crystal; theory; remark; electron barrier from the first layer into the second [eV]
Si0.96875Ge0.03125/Ge on Si0.5Ge0.5(001); ML-HSE06+SOC; this method failed a lab check; 0.66
InGaAs (In fraction 0.5625)/In0.1875Al0.1875Ga0.625As interface on a (001) GaAs0.375P0.625 substrate; ML-HSE06+SOC; this method failed a lab check; 0.43